Surrogate-model predictions

Q: What does ML-predicted DFT-HSE06 give for the Be_i–N_i complex in wurtzite aluminium nitride in P63mc?
A: The complex binding energy (> 0 is attractive) for neutral pair from neutral constituents is 2.74 eV.

Q: What does estimated DFT-HSE06 give for the Be_Hf–P_O complex in monoclinic hafnium(IV) oxide?
A: The complex binding energy (> 0 is attractive) for Be_Hf′′ + P_O^{•••} ⇌ (Be_Hf-P_O)^{•} is 4.23 eV.